About these data: all values are estimated by a machine-learned model of the named method and are neither calculated nor measured. Some random noise has been added.

The binding energy (positive if they attract) (between neutral defects) that ML-predicted HSE06 assigns to the Pt-Cr pair (Pt_Ti–Cr_i) in anatase titanium(IV) oxide (I4_1/amd) is 3.42 eV.
Using ML-predicted HSE06, we find that the binding energy E_b (positive means attraction) for neutral pair from neutral constituents for the Bi_O-Si_O associate in alpha-Al2O3 (R-3c, #167) is about 1.5 eV.
For Pd on Ga's site next to interstitial W in zinc-blende GaAs (F-43m), the binding energy E$_{b}$ for neutral pair from neutral constituents (isolated defects minus complex) expected from ML-predicted HSE06 is 1.61 eV.
We report the ML-predicted HSE06 binding energy (positive if they attract) (between neutral defects) for a tin atom occupying a copper lattice site adjacent to a strontium atom occupying a copper lattice site in cuprite cuprous oxide as about 0.90 eV.
The ML-predicted HSE06 value of the pair binding energy for neutral defects (positive means attraction) for a N-on-O substitution adjacent to an interstitial Au atom in cuprite (Cu₂O) is 0.3 eV.
